Machine-learning estimates, not calculations

## rock-salt MgO, La on Mg's site next to Y on Mg's site
ML-HSE06 results
Fermi-level-dependent binding energy at the conduction band's bottom: 0.55 eV

## Hf0.5Zr0.5O2 in hafnia's polar orthorhombic form, with Hf and Zr in alternate (001) planes, yttrium at a zirconium site beside iron on the hafnium site
estimated HSE06 results
energy gain upon Fe_Hf(-3) + Y_Zr(-1) → Fe_Hf–Y_Zr(-4): -0.32 eV

## wurtzite ZnO [P63mc], Ge at a Zn site paired with Mg on the Zn site
surrogate HSE06 results
binding energy (positive if they attract) (Fermi level at mid-gap): 0 eV

## hafnon, HfSiO4, Nb substituting for Hf with a single K interstitial as its nearest neighbour
ML-HSE06 results
complex binding energy for total charge -3: 0.68 eV

## germanium, Te atom occupying a Ge site paired with interstitial K
ML-HSE06 results
Fermi-level-dependent binding energy at the conduction band's bottom: 0.07 eV

## orthorhombic Si2N2O, B in place of one Si atom next to Se replacing an O atom
ML-estimated HSE06 results
complex binding energy, B_Si(+1) + Se_O(+2) → B_Si–Se_O(+3): 2.98 eV

## HfO2 [Pca21], Ti_Hf-W_Hf pair
surrogate HSE06 results
binding energy (positive if they attract) (Ti_Hf(0) + W_Hf(+1) → Ti_Hf–W_Hf(+1)): 0.19 eV

## zincblende GaP [F-43m, no. 216], beryllium-for-gallium substitution adjacent to a vanadium interstitial
ML-predicted HSE06 hybrid DFT results
E_bind for Be_Ga^{1-} + vanadium_i^{0} → (Be_Ga–vanadium_i)^{1-} (positive means attraction): 0.3 eV

## low quartz (SiO2), missing O atom paired with an extra, interstitial K atom
ML-estimated HSE06 results
binding energy (positive if they attract) (v_O(0) + K_i(+1) → v_O–K_i(+1)): 0.15 eV

## bixbyite In2O3, Ba on the In site next to Sn on the In site
ML-estimated HSE06 results
stabilization energy of the pair in Ba_In(0) + Sn_In(+1) → Ba_In–Sn_In(+1): 0.28 eV

## monoclinic ZrO2, Ni_i-O_i pair
ML-HSE06 results
neutral binding energy: 1.88 eV

## crystalline InGaZnO4, with Ga and Zn ordered in rows, Mg on Zn's site next to Ta on Ga's site
ML-HSE06 results
binding energy in the neutral charge state: 0.07 eV

## β-Ga2O3, chromium atom at an interstitial site next to interstitial iron
ML-HSE06 results
complex binding energy with E_F at mid-gap: -0.56 eV

## diamond, O_C-K_i complex
estimated HSE06 results
binding energy (Fermi level at the conduction band's bottom): 5.13 eV

## silicon, Zn substituting for Si next to a Fe_i interstitial
surrogate HSE06 results
reaction energy gain for Zn_Si(-2) + Fe_i(+1) → Zn_Si–Fe_i(-1): 1.3 eV

## 4H-SiC, P on the C sublattice as a nearest neighbour of Ru substituting for C
surrogate HSE06 results
charge-conserving binding energy for P_C(+1) + Ru_C(+2) → P_C–Ru_C(+3): -0.66 eV

## quartz-type GeO2, N replacing an O atom paired with S on the O site
ML-estimated HSE06 results
binding energy of the neutral pair: 0.39 eV

## zinc-blende ZnTe, Re on Zn's site next to a vacancy of Te
surrogate HSE06 results
complex binding energy for total charge +2: 0.31 eV

## hexagonal La2O3, nearest-neighbor pair of Zn in place of one La atom and a Hf_La substitution
estimated HSE06 results
complex binding energy for total charge -4: 0.29 eV

## 2H-MoS2 [P63/mmc], nearest-neighbor pair of interstitial chromium and an yttrium atom occupying a molybdenum site
ML-predicted HSE06 results
binding energy (positive if they attract) (Y_Mo(-2) + Cr_i(+2) → Y_Mo–Cr_i(0)): 1.97 eV

## CuAu-I ordered InGaAs2 [P-4m2], Sn on the Ga sublattice and B at a site normally held by In on neighbouring sites, an ordered alloy
estimated HSE06 results
Fermi-level-dependent binding energy at mid-gap: 0.07 eV

## BN [F-43m], In substituting for B next to a W atom occupying a B site
estimated HSE06 results
association energy for In_B(0) + W_B(-1) → In_B–W_B(-1): 0.55 eV

## ceria (CeO2), complex of substitutional Be on the Ce sublattice and substitutional W on the Ce sublattice
surrogate HSE06 results
binding energy (attraction positive) for Be_Ce(-2) + W_Ce(+2) → Be_Ce–W_Ce(0): 1.07 eV

## rutile TiO2, Mg in place of one Ti atom paired with Zn replacing a Ti atom
ML-predicted HSE06 results
pair binding energy for a Fermi level at the host's own trapped hole's level: 0.57 eV